Calculated results with some random noise added

When S on P's site next to a vacancy of In in zinc-blende InP (F-43m) is calculated with approximate HSE06 (remark: S_P–v_In can rearrange into a lower defect; v_In can rearrange into a lower defect), the pairing energy for S_P^+ + V_In^- → (S_P-V_In)^0 (isolated defects minus complex) is 1.22 eV.
When In interstitial migration in ordered ferroelectric ZrHfO4 (Pc) (triply positive) is calculated with approximate r2SCAN (remark: r2SCAN's barrier changed by +0.40 eV from the smaller supercell to the larger, so it may not be converged in the cell's size), the migration barrier along [1 0 0] is 2.07 eV.
We ran approximate HSE06 on a complex of a Si-on-C antisite and Si-site vanadium in 4H-SiC (P63mc) and found that its acceptor ionization energy (-/0) is 2.67 eV.
We ran approximate HSE06 on the Ga_Ge-S_Ge complex in diamond-cubic Ge (Fd-3m) and found that its pairing energy for Ga_Ge^- + S_Ge^2+ → (Ga_Ge-S_Ge)^+ (isolated defects minus complex) is 1.17 eV.